# Approximate values from a learned model for real and hypothetical materials (not first-principles results)

ML-r2SCAN+rVV10 run on 1L-MoSi₂N₄ in contact with Ti₂CCl₂ finished: unrelaxed W_sep = 0.3 J/m^2
ML-HSE06 + spin-orbit coupling run on aluminum antimonide/In₀.₅Al₀.₃₇₅Ga₀.₁₂₅As₀.₈₇₅Sb₀.₁₂₅ heterostructure on a (001) InP substrate (remark: this method failed a lab check) finished: conduction-band offset (In₀.₅Al₀.₃₇₅Ga₀.₁₂₅As₀.₈₇₅Sb₀.₁₂₅ minus AlSb) = -0.5 eV